Predictions of a model fitted to DFT for materials that may not exist (not calculations):

According to ML-r2SCAN+rVV10 with HSE06 band edges, Pm-3m TiRe(110) on I4/m CsAgO(100) (remark: this method failed a lab check) has a φ_Bn of 0.87 eV.

At the ML model of a learned potential level, amorphous Mg0.53Si0.33Sc0.14O1.4 shows a mass per unit volume of 2.93 g/cm^3.

At the ML-r2SCAN with HSE06 band edges level, Br at the O position in ordered Hf0.5Ti0.5O2 (P2/c) (optimal growth conditions for forming the defect) (remark: further charges may be stable) shows a defect formation enthalpy with the Fermi energy at midgap of 1.67 eV.

According to ML-DFT-r2SCAN, amorphous Si96Zr4 oxynitride with 77% N (remark: a learned potential made the glass) has a static relative permittivity of 8.1.